A fitted model's guesses for materials that may not exist (not first-principles results).

ML-r2SCAN+rVV10 with HSE06 band edges run on 1L SnSe contacted by ZrSiSe (remark: this method failed a lab check) finished: n-type Schottky barrier height = 1.40 eV
ML-r2SCAN+rVV10 with HSE06 band edges run on 1L ZrNCl contacted by Sb(01-12) (remark: this method failed a lab check) finished: n-type Schottky barrier height = 0.19 eV
ML-r2SCAN+rVV10 with HSE06 band edges run on monolayer WSi2N4 on Td-MoTe2 (remark: this method failed a lab check) finished: n-type Schottky barrier height = 1.68 eV
ML-r2SCAN+rVV10 with HSE06 band edges run on 1L WSSe (S side down) contacted by Ti2CCl2 (remark: this method failed a lab check) finished: n-type Schottky barrier height = 0.72 eV
ML-r2SCAN+rVV10 with HSE06 band edges run on 1L Bi2Te3 contacted by Pb(100) (remark: this method failed a lab check) finished: n-type Schottky barrier height = -0.73 eV
ML-r2SCAN+rVV10 with HSE06 band edges run on 1L Bi2Se3 contacted by Ru(10-10) (remark: this method failed a lab check) finished: n-type Schottky barrier height = -0.45 eV
ML-r2SCAN+rVV10 with HSE06 band edges run on 1L BiOBr contacted by Cu(110) (remark: this method failed a lab check) finished: n-type Schottky barrier height = -0.58 eV
ML-r2SCAN+rVV10 with HSE06 band edges run on 1L WSi2N4 contacted by NbSe2 (remark: this method failed a lab check) finished: n-type Schottky barrier height = 2.36 eV
ML-r2SCAN+rVV10 with HSE06 band edges run on monolayer PdSe2 on Cu(111) (remark: this method failed a lab check) finished: n-type Schottky barrier height = 0.91 eV
ML-r2SCAN+rVV10 with HSE06 band edges run on 1L WSSe (Se side down) contacted by Au(111) (remark: this method failed a lab check) finished: n-type Schottky barrier height = 1.15 eV
ML-r2SCAN+rVV10 with HSE06 band edges run on monolayer MoTe2 on Al(110) (remark: this method failed a lab check) finished: n-type Schottky barrier height = 0.45 eV
ML-r2SCAN+rVV10 with HSE06 band edges run on 1L ZrS3 contacted by ZrSiS (remark: this method failed a lab check) finished: n-type Schottky barrier height = 0.24 eV
ML-r2SCAN+rVV10 with HSE06 band edges run on 1L MoSSe (Se side down) contacted by Ir(111) (remark: this method failed a lab check) finished: n-type Schottky barrier height = 1.02 eV
ML-r2SCAN+rVV10 with HSE06 band edges run on monolayer BiOBr on Ta2Se (remark: this method failed a lab check) finished: n-type Schottky barrier height = -0.41 eV
ML-r2SCAN+rVV10 with HSE06 band edges run on 1L MoSi2N4 contacted by Ag(110) (remark: this method failed a lab check) finished: n-type Schottky barrier height = 0.03 eV
ML-r2SCAN+rVV10 with HSE06 band edges run on 1L PbI2 contacted by Cu3Au(111) (remark: this method failed a lab check) finished: n-type Schottky barrier height = 0.00 eV
ML-r2SCAN+rVV10 with HSE06 band edges run on 1L WS2 contacted by Sc(10-10) (remark: this method failed a lab check) finished: n-type Schottky barrier height = 0.75 eV
ML-r2SCAN+rVV10 with HSE06 band edges run on 1L α-In2Se3 (tetrahedral In down) contacted by RuO2(110) (remark: this method failed a lab check) finished: n-type Schottky barrier height = 0.96 eV
ML-r2SCAN+rVV10 with HSE06 band edges run on 1L GeS contacted by 1T-TaSe2 (remark: this method failed a lab check) finished: n-type Schottky barrier height = 1.81 eV
ML-r2SCAN+rVV10 with HSE06 band edges run on 1L InSe contacted by MoSi2(110) (remark: this method failed a lab check) finished: n-type Schottky barrier height = 0.24 eV
ML-r2SCAN+rVV10 with HSE06 band edges run on monolayer PtTe2 on Mo(111) (remark: this method failed a lab check) finished: n-type Schottky barrier height = 1.14 eV
ML-r2SCAN+rVV10 with HSE06 band edges run on 1L GaS contacted by WSi2(110) (remark: this method failed a lab check) finished: n-type Schottky barrier height = 0.59 eV
ML-r2SCAN+rVV10 with HSE06 band edges run on 1L SnSe contacted by RuAl(110) (remark: this method failed a lab check) finished: n-type Schottky barrier height = 0.69 eV
ML-r2SCAN+rVV10 with HSE06 band edges run on 1L GeS contacted by In(001) (remark: this method failed a lab check) finished: n-type Schottky barrier height = 0.85 eV